Rough figures, taken from calculations and perturbed at random.

Applied to Re-doped Ru at 800 K, approximate r²SCAN gives the Gibbs free energy of grain boundary segregation as about 0.1 eV.
Going by approximate r²SCAN, the relative energy E_rel at the gallium site in the 1st atomic plane of Al0.5Ga0.5As (main interface site taken as zero) for Be in place of Al or Ga at the interface of Al0.5Ga0.5As on GaAs(001) (1.56×10¹⁴ per cm²) should be about 0.07 eV.
Approximate r²SCAN puts the E(impurity at interface) − E(impurity in bulk Ge) for Sn_Ge at the GaAs/Ge(001) heterointerface (0.78×10¹⁴ per cm²) at about -0.13 eV.
With exchange and correlation described by approximate HSE06, the binding energy Eb (positive if bound) for neutral pair from neutral constituents for a complex of a Mg substitutional on Hf and an Y substitutional on Hf (Mg_Hf–Y_Hf) in baddeleyite-type hafnium dioxide is about 0.85 eV.
As for a complex of a Zn substitutional on Ga and the H interstitial (Zn_Ga–H_i) in beta-gallia, the binding energy Eb (positive if bound) for neutral pair from neutral constituents with approximate HSE06 comes out at about 4.1 eV.
